These calculated values have been blurred a little, so none is exact.

The predicted lowest energy found relative to the nearest pair (charge +1, 3.23 Å apart) for Na on Zn's site next to a vacancy of O in wurtzite ZnO (P63mc), using approximate r²SCAN, is about 0.4 eV.
The table lists the approximate r²SCAN upper bound on the migration barrier (in all three dimensions) for Mn interstitial migration in ordered ferroelectric ZrHfO$_{4}$ (triply positive, unpaired electrons: 4) as 2.93 eV.
Turning to Ta in Ir at 650 K, the approximate r²SCAN segregation energy at the deepest site amounts to -0.4 eV.
For MoSSe on Mo0.75W0.25Te2 (remark: this method failed a lab check: barrier for holes), the approximate r2SCAN+rVV10 with HSE06 band edges hole barrier from the lower sheet into the upper is 1.03 eV.
The value we adopt for the approximate HSE shift of the band offsets (In0.5Al0.5P less In0.5Ga0.5P) of antimony substituted for phosphorus at the interface of In$_{0.5}$Al$_{0.5}$P grown on In$_{0.5}$Ga$_{0.5}$P(001) (impurity sheet density 1.55×10¹⁴ cm⁻²) is 0.02 eV.
System: antimony substituted for nitrogen at the interface of In$_{0.25}$Ga$_{0.75}$N grown on GaN(0001) (impurity sheet density 2.85×10¹⁴ cm⁻²); functional: approximate HSE; segregation energy (from the interior of GaN): about -0.7 eV.
For reference, the approximate r2SCAN+rVV10 with HSE06 band edges electron barrier from the lower sheet into the upper for a vertical ZrNI/BiBrTe heterostructure of monolayers is -0.3 eV.
The approximate r²SCAN data give the energy relative to the main interface site (in place of Ge, in the first atomic layer of Ge) for Pb in place of Ge or Si at the interface of Ge on Si(110) (1.59×10¹⁴ per cm²) as -0.03 eV.
Using approximate HSE, we find that the binding energy (positive if they attract) (between neutral defects) for Ga at a substitutional site neighboring S at a substitutional site in c-Si is about 2.31 eV.
The conduction offset (film less substrate) that approximate r2SCAN+rVV10 with HSE06 band edges assigns to the hexagonal ZnO(10$\bar{1}$0)/tetragonal Zr$_{3}$GeO$_{8}$(001) interface is about -1.92 eV.
In the case of an In atom occupying a Ga lattice site neighboring an O self-interstitial in monoclinic Ga$_{2}$O$_{3}$, the transition level above valence band (0/-2) from approximate r²SCAN is 2.1 eV.
